compound & space group & case & functional & remark & result \\
\hline
LuCdAsSe & P63mc & C on As's site & ML-r²SCAN+rVV10 with HSE06 band edges & further charges may be stable & (0/-1) acceptor level above the valence band 0.0 eV \\
Co$_{3}$Ni$_{4}$ & Immm & - & ML-r2SCAN & - & bulk elastic modulus 220 GPa \\
AsPSiZn & Cc & point defect Ni$_{\mathrm{Zn}}$ & ML-HSE06 & further charges may be stable & (+1/0) donor level above the valence band 0.0 eV \\
Au$_{4}$FeMo$_{7}$ & C2/m & - & ML-r²SCAN+rVV10 & - & shear modulus μ 65 GPa \\
a-Si-S-Ge-Sb-Se (30 at.% S, 23 at.% Ge, 7 at.% Sb and 6 at.% Se, balance Si) & - & - & ML-r²SCAN+D3 & a learned potential made the glass & predicted band gap excluding tail states 1.5 eV \\
InSiTe$_{3}$ & C2/m & point defect Fe$_{\mathrm{Te}}$ & ML-DD-RSH-CAM & further charges may be stable & (+1/0) donor level above the valence band 0.4 eV \\
MgZn4Te4S & Imm2 & - & ML-GW (G0W0 from r²SCAN) & - & predicted VBM–CBM gap 2.7 eV \\
AlGaN$_{2}$(10$\bar{1}$0) with a Zr$_{2}$Pd overlayer & - & - & ML-r²SCAN with HSE06 band edges & this method failed a lab check & Schottky barrier to the conduction band 1.5 eV \\